Compound & Theory & Remark & Effective workfunction Φ$_{eff}$ [eV] \\
\hline
amorphous Al$_{2}$O$_{3}$ with a W$_{3}$La metal gate & ML-DFT (r2SCAN) & a learned potential made the glass; this method failed a lab check & 3.43 \\
amorphous Al$_{2}$O$_{3}$ with a crystalline PbZrN$_{2}$ metal gate, interfacial oxygen 7 nm⁻² & ML-DFT (r2SCAN) & a learned potential made the glass; this method failed a lab check & 4.98 \\
ReSb on amorphous SiO2 & ML-DFT (r2SCAN) & a learned potential made the glass; this method failed a lab check & 4.40 \\
amorphous HfO$_{2}$ with a largely disordered SnHf metal gate, interfacial oxygen 4.5 nm⁻² & ML-DFT (r2SCAN) & a learned potential made the glass; this method failed a lab check & 3.75 \\
amorphous SiO$_{2}$ with a WTa metal gate & ML-DFT (r2SCAN) & a learned potential made the glass; this method failed a lab check & 4.08 \\
amorphous HfSiO$_{4}$ with a largely disordered LuPt metal gate & ML-DFT (r2SCAN) & a learned potential made the glass; this method failed a lab check & 3.83 \\
amorphous ZrO$_{2}$ with a Bi$_{3}$Sb metal gate & ML-DFT (r2SCAN) & a learned potential made the glass; this method failed a lab check & 4.39 \\
amorphous ZrO$_{2}$ with a largely disordered BeBa metal gate, interfacial oxygen 4.5 nm⁻² & ML-DFT (r2SCAN) & a learned potential made the glass; this method failed a lab check & 3.40 \\